| formula | space group | theory | remark | result |
|---|---|---|---|---|
| film of Bi(0001) on sinoite-structured Si₂N₂O(110) | - | ML-r²SCAN+rVV10 with HSE06 band edges | - | Schottky barrier Φ_n 4.19 eV |
| triclinic Ga1 O6 Sc3 | P1, No. 1 | ML-r²SCANh | without LO-TO splitting | highest-frequency Γ mode without LO–TO splitting 688 cm^-1 |